Surrogate-model predictions

| Compound | Method | Remark | Result |
|---|---|---|---|
| hexagonal GaN(11-20)/rhombohedral Al4C3(0001) stack | ML-r2SCAN+rVV10 | - | interface separation energy 1.41 J/m^2 |
| hexagonal WC(10-11)/cubic Ir(100) stack | ML-r2SCAN+rVV10 | - | interface separation energy 6.05 J/m^2 |
| Tl(0001) in contact with ScB2(10−11) (aluminium diboride structure) | ML-r2SCAN+rVV10 | this method has passed no lab check, and failed one on pairs that react | work of interfacial separation per unit area 1.45 J/m^2 |
| tetragonal Hf3Si2(110)/hexagonal LiPd(0001) stack | ML-r2SCAN+rVV10 | - | interface separation energy 4.32 J/m^2 |